Estimated by a model fitted to DFT

P4/mmm TiAlN2(001) [rock salt (100)] on F-43m SiC(100) by ML-predicted r²SCAN+rVV10 (remark: this method failed a lab check: work of separation) → separation work 3.8 J m⁻²
interface between Ir(001) and Ti-ended 211 MAX-structured Ti$_2$AlC(0001) by ML-predicted r²SCAN+rVV10 (remark: this method has passed no lab check, and failed one on pairs that react) → ideal work of separation (W$_{sep}$) 7 J m⁻²
CrGeTe$_3$(0001) on top of CaF$_2$(111) by ML-predicted r²SCAN+rVV10 → separation work 0.3 J m⁻²
Cu(110) on top of cubic ZnS(111)B by ML-predicted r²SCAN+rVV10 (remark: this method failed a lab check: work of separation) → separation work 1.6 J m⁻²
interface between Bi(0001) and Co-ended FeSi-structured CoSi(111) by ML-predicted r²SCAN+rVV10 (remark: this method has passed no lab check, and failed one on pairs that react) → ideal work of separation (W$_{sep}$) 1 J m⁻²
Al(110) on top of NiB(111) by ML-predicted r²SCAN+rVV10 → separation work 2.3 J m⁻²
AlP(110) on top of Sb$_2$S$_3$(101) by ML-predicted r²SCAN+rVV10 → separation work 0.9 J m⁻²
Zn(0001) on TiAl-ended Ti3AlC(111) (antiperovskite structure) by ML-predicted r²SCAN+rVV10 (remark: this method has passed no lab check, and failed one on pairs that react) → ideal work of separation (W$_{sep}$) 2.7 J m⁻²